Properties predicted by machine learning for known or invented materials:

Task: estimate the ML-r2SCAN meta-GGA result for FePt$_{12}$Ga$_3$ (#123).
Answer: ρ·λ 14.5 ×10⁻¹⁶ Ω m²

Task: estimate the ML-r2SCAN meta-GGA result for GaNiAgP$_2$ (#129).
Answer: ρ·λ 16.5 ×10⁻¹⁶ Ω m²

Q: What does ML-r²SCAN+U give for Li$_3$MnF$_8$ (#148)?
A: The ρ·λ is 66 ×10⁻¹⁶ Ω m².

Task: estimate the ML-r2SCAN meta-GGA result for Ga$_5$Al$_2$Si (#55).
Answer: ρ·λ 7.2 ×10⁻¹⁶ Ω m²